Estimated by a model fitted to DFT

film of ZrPtGe(100) on trinickel silicide (100)
functional: ML-predicted r²SCAN+rVV10
work of separation: 4.41 J/m²

film of HoRh(111) on YbIn(110)
functional: ML-predicted r²SCAN+rVV10
work of separation: 2.58 J/m²

film of yttrium dihydride (111) on niobium-tin(111)
functional: ML-predicted r²SCAN+rVV10
work of separation: 2.2 J/m²

film of copper dialuminide (211) on HfRu(110)
functional: ML-predicted r²SCAN+rVV10
work of separation: 3.68 J/m²

film of Ni3Ge(100) on indium nitride (10-10)
functional: ML-predicted r²SCAN+rVV10
remark: this method failed a lab check: work of separation
work of separation: 3.03 J/m²

film of TiRe(100) on terbium monotelluride (100)
functional: ML-predicted r²SCAN+rVV10
work of separation: 2.71 J/m²

Fm-3m TiC(100) on P4/mmm TiAl(001)
functional: ML-predicted r²SCAN+rVV10
work of separation: 4.19 J/m²

film of potassium tetrafluoroaluminate (001) on rubidium tetrafluoroaluminate (001)
functional: ML-predicted r²SCAN+rVV10
work of separation: 0.73 J/m²

film of platinum manganese (101) on tetragonal barium titanate (100)
functional: ML-predicted r²SCAN+rVV10
remark: this method failed a lab check: work of separation
work of separation: 1.59 J/m²

film of cobalt aluminide (100) on strontium fluoride (111)
functional: ML-predicted r²SCAN+rVV10
remark: this method failed a lab check: work of separation
work of separation: 0.91 J/m²

film of Y3Ge4(001) on copper niobium sulfide (110)
functional: ML-predicted r²SCAN+rVV10
remark: this method failed a lab check: work of separation
work of separation: 1.55 J/m²

film of strontium hafnate (010) on VFeSb(100)
functional: ML-predicted r²SCAN+rVV10
work of separation: 1.76 J/m²

Pm-3n Nb3Sn(100) on P42/mnm CrO2(101)
functional: ML-predicted r²SCAN+rVV10
work of separation: 3.93 J/m²

P21/c As2Se3(010) on Pnma LaLuO3(100)
functional: ML-predicted r²SCAN+rVV10
work of separation: 0.53 J/m²

F-43m BP(110) on P21/c LaTaO4(001)
functional: ML-predicted r²SCAN+rVV10
work of separation: 0.75 J/m²

film of dysprosium(0001) on YIr2(111)
functional: ML-predicted r²SCAN+rVV10
work of separation: 3.66 J/m²